# Predictions of a model fitted to DFT for materials that may not exist (not simulated directly)

We ran ML-r2SCAN+rVV10 with HSE06 band edges on an Au (111) [Fm-3m]/La2O2S (0001) [P-3m1] stack (remark: this method failed a lab check) and found that its n-type Schottky barrier is 2.4 eV.

We ran ML-RPBE on a (121)-oriented Ho2AlGe2 surface (Immm) and found that its ΔE_H (RPBE) is -0.3 eV.

When a (110)-oriented SrZn2AlSn surface (I4mm) is calculated with ML-RPBE, the ΔE_H (RPBE) is -0.1 eV.

We ran ML-r2SCAN meta-GGA on a neutral Br vacancy defect in Ba2NBr (R-3m) (Br-rich growth conditions) and found that its formation enthalpy is 4.1 eV.

We ran ML-r2SCAN+rVV10 on BiCu3O2(SO3)2I (Pmmn) and found that its electron effective mass m* is 2.3 m0.

When Th4C3H (R-3m) is calculated with ML-r2SCAN meta-GGA, the predicted energy gap is 0.0 eV.

We ran ML-r2SCAN+rVV10 on a Co (0001) coating on MoB (110) (remark: this method failed a lab check) and found that its work of separation is 4.1 J m-2.

When the (131) surface of Ca6Te5S (C2/m) is calculated with ML-r2SCAN+rVV10, the surface formation energy is 0.4 J m-2.

When Tl in hcp Co at 800 K is calculated with ML-r2SCAN meta-GGA, the free energy of solute segregation to grain boundaries is -0.8 eV.

When CoWNb2O8 (Immm) is calculated with ML-r2SCAN+U, the bulk elastic modulus is 216 GPa.

We ran ML-r2SCAN+rVV10 on amorphous Al2O3-SiO2-La2O3 (39.1 mol% Al2O3 and 11.3 mol% La2O3, balance SiO2) (remark: a learned potential made the glass) and found that its density (d) is 3.4 g/cm3.

We ran ML-r2SCAN meta-GGA on MgGaAg3Pd8 (R3) and found that its formation energy from the elements is -0.3 eV/atom.

We ran ML-DFT (PBEsol) on Mg4Zr3Ti6Co6Si8 (P4/mbm) and found that its bulk elastic modulus is 139 GPa.

When the Sr0.5Pb0.5Zr0.5Sn0.5O3/BaTiO3 interface, strained to YSc0.25In0.75O3 (001) is calculated with an ML model of a dielectric-dependent hybrid + SOC (remark: this method failed a lab check), the VBM of Sr0.5Pb0.5Zr0.5Sn0.5O3 relative to BaTiO3 is 0.3 eV.

We ran ML-r2SCAN+rVV10 on NiC10N2H10Cl2 (P-1) and found that its electron effective mass m* is 7 m0.

We ran ML-r2SCAN+U on GdO2 (Pnnm) and found that its predicted energy gap is 3.5 eV.

We ran ML-r2SCAN+rVV10 on Hf5CaSb3 (P63/mcm) and found that its rigidity modulus is 59 GPa.

We ran ML-r2SCAN meta-GGA on a (010)-oriented ordered Sr0.875Ca0.125Sn2P2 surface (Aea2) and found that its surface formation energy is 0.6 J m-2.

When the interface between amorphous La0.8Hf0.2O1.37N0.15 and GaN is calculated with ML-r2SCAN with hybrid band edges (remark: a learned potential made the glass; this method failed a lab check), the conduction band offset (La0.8Hf0.2O1.37N0.15 minus GaN) is 1.5 eV.

When a (10-10)-oriented Zr6AgTe2 surface (P-62m) is calculated with ML-RPBE, the ΔE_H (RPBE) is -1.1 eV.

When Y3Ag4AsS8 (Pc) is calculated with ML-HSE06 hybrid DFT, the formation energy from the elements is -1.1 eV/atom.

When P4/nmm BiOI(001) on Pnma Li3PO4(101) is calculated with ML-r2SCAN+rVV10 (remark: this method failed a lab check), the work of separation is 0.2 J m-2.

When R3m GeTe(11-20) on R-3m RbHoO2(10-14) is calculated with ML-r2SCAN+rVV10 with HSE06 band edges (remark: 4f levels left out), the VBM of GeTe relative to RbHoO2 is 2.2 eV.

When Mg8RhAu2 (Immm) is calculated with ML-r2SCAN meta-GGA, the predicted energy gap is 0.0 eV.

We ran ML-r2SCAN meta-GGA on RbKHgO2 (I4mm) (300 K) and found that its kL (no isotope scattering) is 1.9 W/m-K.

We ran ML-r2SCAN meta-GGA on Sc9Mn (P4/m) and found that its electrical resistivity at 300 K is 134 μΩ cm.

We ran ML-RPBE on a (100)-oriented BeHgSn2P4 surface (I-4) and found that its ΔE_H (RPBE) is -0.2 eV.

We ran ML-r2SCAN meta-GGA on NbMo2N2 (R-3m) and found that its rigidity modulus is 145 GPa.

When a (10-15)-oriented Sc2Zr3B10 surface (P6/mmm) is calculated with ML-r2SCAN meta-GGA, the surface formation energy is 3.0 J m-2.

We ran ML-r2SCAN meta-GGA on amorphous SiO2-In2O3-Ga2O3-ZrO2 (23.2 mol% ZrO2, 16.8 mol% In2O3 and 12.3 mol% Ga2O3, balance SiO2) (remark: a learned potential made the glass) and found that its static relative permittivity is 11.

We ran ML-r2SCAN meta-GGA on a (010)-oriented Zn12TiGe5O24 surface (P1) and found that its surface formation energy is 1.0 J m-2.

When the (013) surface of TlLaO3 (Pnma) is calculated with ML-r2SCAN meta-GGA, the surface formation energy is 0.9 J m-2.